rhombohedral BeGaAsTe (R3m)
functional: ML-DFT-HSE06
predicted band gap: 1.69 eV

tetragonal Pr2Cd3Sb4 (I4/mmm)
functional: ML-r2SCAN+rVV10
formation enthalpy: -0.62 eV atom⁻¹

monolayer BiOCl on ZrSiTe
functional: ML-r2SCAN+rVV10 with HSE06 band edges
remark: this method failed a lab check
electron barrier height: 0.21 eV

Bi (R-3m), dilute Ni solute
functional: ML-r2SCAN+rVV10
enthalpy of dissolution of the solute from its elemental form: 1.80 eV

Mg2ZnSn3F18 (R3)
functional: ML-r2SCAN+U and HSE06
high-frequency dielectric constant: 2.06

tetragonal Pd4Se (P-42_1c)
functional: ML-DFT-r2SCAN
electrical resistivity at 300 K: 56 uOhm cm

hexagonal TiRhAl (P-62m)
functional: ML-DFT-PBEsol
bulk modulus B_0: 174 GPa

P-6m2 TaN(10-11) on I-42d AgInS2(101)
functional: ML-r2SCAN+rVV10 with HSE06 band edges
remark: this method failed a lab check
electron barrier height: 0.10 eV

triclinic Mg16Nb31SbO96 (P1)
functional: ML-DFT-r2SCAN
formation enthalpy: -2.94 eV atom⁻¹

orthorhombic K2Ag2TiTe4 (C222), (110) facet, from the bulk band edges
functional: ML-r2SCAN+rVV10
ionization energy: 3.77 eV

monoclinic Mg2Nb2Se7 (C2/m), (010) facet
functional: ML-DFT-r2SCAN
surface energy σ: 0.21 J/m2

trigonal Li3SnGe2 (P-3)
functional: ML-DFT-HSE06
predicted band gap: 0.00 eV

orthorhombic Na2PtO2(001) deposited on tetragonal AlInP2(100) [zincblende (110)], lattice match 3
functional: ML-r2SCAN+rVV10 with HSE06 band edges
valence band step from AlInP2 to Na2PtO2: 0.74 eV

W-Si-O glass (cation ratio W:Si = 68:32)
functional: ML-r2SCAN with HSE06's shift
remark: a learned potential made the glass; this method failed a lab check
predicted Tauc-plot optical bandgap: 4.14 eV

monoclinic Cu2B2SeS3 (C2), Cu-site Mg, under the most favorable growth conditions for the defect
functional: ML-r2SCAN with HSE06 band edges
remark: further charges may be stable
ΔH_f (E_F = E_VBM + E_g/2): 1.80 eV

glassy Ca-Co-B-Mo (18 at.% Co, 10 at.% B and 6 at.% Mo, balance Ca)
functional: ML-DFT-r2SCAN
remark: a learned potential made the glass
density (d): 2.35 g cm⁻³

InAs/In0.8125Ga0.1875As0.6875P0.3125 on In0.75Al0.25As(001)
functional: ML-HSE06 + SOC
remark: this method failed a lab check
conduction band step from InAs to In0.8125Ga0.1875As0.6875P0.3125: 0.17 eV

O in Al at 400 K
functional: ML-DFT-r2SCAN
ΔG_seg at grain boundaries: -0.37 eV

KAsO3NH3 (P-1), O vacancy
functional: ML-DFT-HSE06
remark: further charges may be stable
(+1/0) defect level above the top of the valence band: 1.77 eV

W(100)–1L MoSe2 interface
functional: ML-r2SCAN+rVV10
work of adhesion W_adh for rigid separation: 2.07 J/m2

Ba8Nd5Ga2Pt3Au (Pmm2)
functional: ML-DFT-r2SCAN
free-carrier plasma frequency: 1.65 eV

Fm-3m CoSi2(111) on Cm ScAl3N4(010) [wurtzite (11-20)]
functional: ML-r2SCAN+rVV10 with HSE06 band edges
remark: this method failed a lab check
electron barrier height: 1.96 eV

cubic SrO(100) deposited on Sr3PtNb2O9(0001) [P-3m1]
functional: ML-r2SCAN+rVV10 with HSE06 band edges
valence band step from Sr3PtNb2O9 to SrO: -0.91 eV

junction between In0.3125Ga0.6875As and In0.125Al0.875As, strained to GaAs (001)
functional: ML-HSE06 + SOC
remark: this method failed a lab check
conduction band step from In0.3125Ga0.6875As to In0.125Al0.875As: 0.45 eV

Ni(111) coating on NiGe(011)
functional: ML-r2SCAN+rVV10
remark: this method failed a lab check
W_sep: 3.01 J/m2

orthorhombic Ti5WRe6 (Immm)
functional: ML-DFT-r2SCAN
formation enthalpy: -0.45 eV atom⁻¹

orthorhombic CaCu4Si (Cmmm), (010) facet
functional: ML-RPBE
RPBE adsorption energy of H: -0.29 eV

orthorhombic K4GaAlBi4 (Pnma), (011) facet
functional: ML-DFT-r2SCAN
ionization energy: 3.16 eV

Pt2Te3 on GaN(000-1)
functional: ML-r2SCAN with HSE06 band edges
remark: this method failed a lab check
electron barrier height: 2.53 eV

YH2 on ZnS(110)
functional: ML-DFT-r2SCAN
interfacial energy per unit area (γ_int): -1.04 J/m2

Mo3P/6H-SiC(0001) interface
functional: ML-DFT-r2SCAN
interfacial energy per unit area (γ_int): 1.96 J/m2

Ca6SnO8 (Fm-3m), Tb on Ca's site
functional: ML-DFT-HSE06
remark: further charges may be stable; 4f levels left out
(+1/0) defect level above the top of the valence band: 4.78 eV